Estimated by a model fitted to DFT

| formula | method | remark | ideal work of separation [J m⁻²] |
|---|---|---|---|
| film of FeCo (110) on SrPd₂ (100) | ML-estimated r2SCAN+rVV10 | - | 2.59 |
| Fm-3m PbS(110) on Ama2 Sr2GeSe4(010) | ML-estimated r2SCAN+rVV10 | - | 0.58 |
| film of ZrMo₂ (100) on V₃B₄ (001) | ML-estimated r2SCAN+rVV10 | - | 4.61 |
| film of AuSn (0001) on SrSn (010) | ML-estimated r2SCAN+rVV10 | - | 1.81 |
| film of InBi (001) on TmOI (001) | ML-estimated r2SCAN+rVV10 | this method failed a lab check: work of separation | 0.21 |
| OsB₂ (210)/K (110) interface | ML-estimated r2SCAN+rVV10 | this method has passed no lab check, and failed one on pairs that react | 1.35 |
| film of LaZn₅ (0001) on ZrTe₂ (0001) | ML-estimated r2SCAN+rVV10 | - | 0.85 |
| P63/mmc Ru(10-10) on I41/a BaAu2O4(110) | ML-estimated r2SCAN+rVV10 | this method failed a lab check: work of separation | 2.4 |
| film of Ba₅Sb₄ (100) on RbLaSe₂ (101̄4) | ML-estimated r2SCAN+rVV10 | - | 0.53 |
| Ima2 Sr2In2O5(100) on I-42d CuAlSe2(101) | ML-estimated r2SCAN+rVV10 | - | 2.46 |
| film of CdP₂ (100) on Ca₃Ti₂O₇ (100) | ML-estimated r2SCAN+rVV10 | - | 0.77 |
| film of V₃B₂ (201) on NiAl (110) | ML-estimated r2SCAN+rVV10 | - | 4.52 |
| Pm-3m LuMg(111) on R-3m Sr3P2O8(0001) | ML-estimated r2SCAN+rVV10 | this method failed a lab check: work of separation | 1.47 |
| film of Cu (110) on HoS (100) | ML-estimated r2SCAN+rVV10 | - | 1.76 |
| film of BaMg₂Sb₂ (101̄1) on SrCaSi (100) | ML-estimated r2SCAN+rVV10 | - | 0.97 |
| film of Ta₂Se (001) on KAlF₄ (001) | ML-estimated r2SCAN+rVV10 | this method failed a lab check: work of separation | 0.15 |